Surrogate-model predictions

crystal; system; functional; remark; CBM-referenced depth of ε(+1/-1) [eV]
4H-SiC; Ge-on-C substitution as a nearest neighbour of interstitial Cu; ML-estimated HSE06; shallow levels aren't counted; 0.45